Machine-learning estimates, not calculations

| formula | symmetry | case | functional | result |
|---|---|---|---|---|
| monoclinic ZrO2 | P21/c | C on Zr's site next to Ca on Zr's site | ML-predicted hybrid DFT (HSE06) | association energy ((C_Zr-Ca_Zr)^4- from C_Zr^2- + Ca_Zr^2-, positive means attraction) -0.11 eV |
| β-Ga2O3 | C2/m | Fe on Ga's site next to Ti on Ga's site | surrogate hybrid DFT (HSE06) | association energy ((Fe_Ga-Ti_Ga)^2+ from Fe_Ga^+ + Ti_Ga^+, positive means attraction) -0.23 eV |
| quartz-type GeO2 | - | Li–W defect pair (LiGe–WGe) | ML-hybrid DFT (HSE06) | association energy ((Li_Ge-W_Ge)^- from Li_Ge^2- + W_Ge^+, positive means attraction) 3.76 eV |
| bixbyite In2O3 | Ia-3 | Ba on In's site next to Mg on In's site | ML-hybrid DFT (HSE06) | association energy (neutral defects, positive means attraction) 1.09 eV |
| HfZrO4 | Pc | Ca–Ti defect pair (CaZr–TiZr), an ordered alloy | ML-hybrid DFT (HSE06) | association energy (Fermi level at the host's own trapped hole's level, positive means attraction) 0.42 eV |
| HfO2 | Pca21 | Al on Hf's site next to a vacancy of Hf | surrogate hybrid DFT (HSE06) | association energy ((Al_Hf-v_Hf)^2- from Al_Hf^- + v_Hf^-, positive means attraction) 0.56 eV |
| wurtzite AlN | P6_3mc | Ga–La defect pair (GaAl–LaAl) | ML-hybrid DFT (HSE06) | association energy ((Ga_Al-La_Al)^2+ from Ga_Al^0 + La_Al^2+, positive means attraction) 0.05 eV |
| InGaZnO4 | P2/m | Co–F defect pair (Co_i–F_i), an ordered alloy | ML-hybrid DFT (HSE06) | association energy ((Co_i-F_i)^2+ from Co_i^2+ + F_i^0, positive means attraction) 0.94 eV |